Machine-learning estimates, not calculations

Task: estimate the surrogate HSE06 result for a W-on-Ga substitution next to a vacant Ga site in hexagonal gallium nitride (remark: shallow levels aren't counted).
Answer: E(−2/−1) - E_VBM 3.02 eV

Q: What does estimated HSE06 give for a Sc-on-Hf substitution next to a Zr-on-Hf substitution in zircon-type hafnium silicate (remark: shallow levels aren't counted)?
A: The E(0/+1) - E_VBM is 0.15 eV.

Q: What does ML-estimated HSE06 give for Y on Al's site next to interstitial Li in α-Al2O3 [R-3c]?
A: The E_b (isolated defects minus complex) for (Y_Al-Li_i)^+1 formed from Y_Al^0 + Li_i^+1 is 0.13 eV.

Task: estimate the ML-HSE06 result for an As-on-N substitution next to a Ti-on-B substitution in c-boron nitride.
Answer: E_b (isolated defects minus complex) for (As_N-Ti_B)^0 formed from As_N^0 + Ti_B^0 0.12 eV

Task: estimate the ML-HSE06 result for an Al-on-Hf substitution next to Na in an interstitial position in o-hafnium oxide [Pca2_1] (remark: shallow levels aren't counted).
Answer: E(−1/0) - E_VBM 5.89 eV

Task: estimate the estimated HSE06 result for an Al-on-In substitution next to a Te-on-O substitution in bixbyite indium oxide [Ia-3].
Answer: E_b (isolated defects minus complex) for (Al_In-Te_O)^+4 formed from Al_In^0 + Te_O^+4 1.32 eV

Q: What does ML-estimated HSE06 give for Mo migration by the interstitial mechanism in GaP [F-43m] (zinc-blende, charge +3)?
A: The migration barrier is 1.91 eV.

Q: What does ML-predicted HSE06 give for Ge on In's site next to Zr on Ga's site in InGaZnO4 [P2/m] (an ordered alloy)?
A: The E_b (isolated defects minus complex) for Fermi energy at mid-gap is -0.18 eV.

Q: What does ML-predicted HSE06 give for a Cl-on-S substitution next to a P-on-Mo substitution in 2H-molybdenum disulfide [P6_3/mmc]?
A: The E_b (isolated defects minus complex) for neutral pair from neutral constituents is 1.52 eV.

Task: estimate the ML-HSE06 result for a S-on-O substitution next to a Si-on-Sn substitution in tetragonal rutile tin dioxide.
Answer: E_b (isolated defects minus complex) for Fermi energy at the conduction band edge 0.44 eV

Q: What does ML-predicted HSE06 give for a C-on-O substitution next to a Re-on-Si substitution in α-quartz silica?
A: The E_b (isolated defects minus complex) for (C_O-Re_Si)^0 formed from C_O^0 + Re_Si^0 is 3.24 eV.

Task: estimate the ML-HSE06 result for Nb on Si's site next to a vacancy of N in Si2N2O [Cmc21] (remark: shallow levels aren't counted).
Answer: E_CBM - E(−2/−1) 1.24 eV